CuSiIn (F-43m, cubic) by ML-r2SCAN => Young's modulus 91 GPa
Mo4IrCo (P-6m2, hexagonal) by ML-r2SCAN => Young's modulus 343 GPa